Machine-learning estimates, not calculations

| compound | theory | remark | work of interfacial separation [J/m²] |
|---|---|---|---|
| Au(100) [Fm-3m]/BaS₃(100) [P-42₁m] stack | ML-predicted r2SCAN+rVV10 | this method failed a lab check: work of separation | 0.95 |
| TaN(10-10) [P-6m2]/Hf₂S(10-12) [P6₃/mmc] stack | ML-predicted r2SCAN+rVV10 | - | 3.37 |
| ScNi₂(111) [Fd-3m]/Ir(111) [Fm-3m] stack | ML-predicted r2SCAN+rVV10 | - | 5.18 |
| ZrMo₂(110) [Fd-3m]/Mo₂GaC(0001) [P6₃/mmc] stack | ML-predicted r2SCAN+rVV10 | - | 4.96 |